Predictions of a model fitted to DFT for real and hypothetical materials (not calculations).

## amorphous Ge39As18Sb17Se26 (at.%)
ML-r2SCAN with HSE06's shift results
remark: a learned potential made the glass; this method failed a lab check
predicted Tauc gap: 0.48 eV